Calculated results with some random noise added

formula, system, method, remark, result
4H-SiC, P substituting for C paired with S substituting for C at nearest-neighbour distance, approximate HSE06, -, E(+1/0) − E_VBM 2.74 eV
monoclinic HfO2, Ba on Hf's site next to a vacancy of O, approximate HSE06, at or just beyond a band edge in HSE06, "-3/-4 level, VBM-referenced 5.87 eV"
monoclinic ZrO2, Mg on Zr's site next to a vacancy of O, approximate HSE06, the host may rearrange around Mg_Zr–v_O(+2), transition level for +2/0 relative to the VBM 0.86 eV
quartz-type GeO2, P atom occupying a Ge site paired with Y on the Ge site, approximate HSE06, the host may rearrange around P_Ge–Y_Ge(-2); at or just beyond a band edge in HSE06, transition level above valence band (0/-2) 5.42 eV